Machine-learning estimates, not calculations

Compound; Method; Remark; W_sep [J m⁻²]
cubic Ni3Ge (100) on cubic MgAl2O4 (100); ML-estimated r2SCAN+rVV10; this method failed a lab check: work of separation; 1.97
R-3c Ti2O3(11-20) on Im-3m Na(110); ML-estimated r2SCAN+rVV10; -; 0.73
Be(0001) on AlF3(11−20) (rhombohedral trifluoride structure); ML-estimated r2SCAN+rVV10; this method failed a lab check: a work of adhesion's change between two substrates; 0.18
C15 LuIr2 (100) on cubic MgAu (110); ML-estimated r2SCAN+rVV10; -; 2.74